Machine-learning estimates (not calculations).

ML-r²SCAN predicts that Na2Ta2GePbO10 (space group P2) has a mean electron effective mass of 0.71 electron masses.
ML-r²SCAN predicts that Ta5Si3 on top of InGaAs2 (110) has an interface energy of 1.39 J/m².
ML-HSE06+SOC predicts that Si0.9375Ge0.0625/Zn0.4375Mg0.5625S0.9375Te0.0625 on Ge0.9Sn0.1(110) (remark: this method failed a lab check) has a hole barrier from the first layer into the second of 1.52 eV.
ML-HSE06 gives Cd5Ge3SO10 (space group Pmn21) an estimated band gap of 2.60 eV.
ML-r2SCAN+rVV10 predicts that the (011) surface of Cs3BaMg2Br9 (space group Pnma) has an ionization potential of 6.25 eV.
ML-r2SCAN and r2SCAN+rVV10 predicts that SrAg2SiTe3S (space group P1) has an electronic permittivity of 8.0.
ML-HSE06 predicts that MgIn2SnAs4 (space group I-42m) has an estimated band gap of 0.91 eV.
ML-r2SCAN+rVV10 predicts that C14H12CoS4O2 (space group C2/c) has a mean electron effective mass of 12.2 electron masses.